ML estimates (not calculations):

Calculations on monoclinic Pd₂AuGa₅ (No. 12) with ML-r2SCAN meta-GGA yield a bulk resistivity times mean free path along the axis where the product is largest of 15.9 ×10⁻¹⁶ Ω m². With ML-r2SCAN meta-GGA, we obtain for orthorhombic LaPt₃ (No. 63) a bulk resistivity times mean free path along the axis where the product is largest of 31.5 ×10⁻¹⁶ Ω m². Calculations on tetragonal Hf₄CuZn₃ (No. 123) with ML-r2SCAN meta-GGA yield a bulk resistivity times mean free path along the axis where the product is largest of 27.5 ×10⁻¹⁶ Ω m². Calculations on orthorhombic MgCa₂Ir (No. 63) with ML-r2SCAN+rVV10 yield a bulk resistivity times mean free path along the axis where the product is largest of 25.4 ×10⁻¹⁶ Ω m². Calculations on CrNiC (P-62m) with ML-r2SCAN meta-GGA yield a bulk resistivity times mean free path along the axis where the product is largest of 26.1 ×10⁻¹⁶ Ω m². With ML-r2SCAN meta-GGA, we obtain for Mg8Cu2Au (R-3m) a bulk resistivity times mean free path along the axis where the product is largest of 14.2 ×10⁻¹⁶ Ω m². Calculations on Pd3SbO8 (R-3m) with ML-r2SCAN meta-GGA yield a bulk resistivity times mean free path along the axis where the product is largest of 96 ×10⁻¹⁶ Ω m². Calculations on orthorhombic Ti₃Ru₂OsP₃ (No. 38) with ML-r2SCAN+rVV10 yield a bulk resistivity times mean free path along the axis where the product is largest of 32.1 ×10⁻¹⁶ Ω m².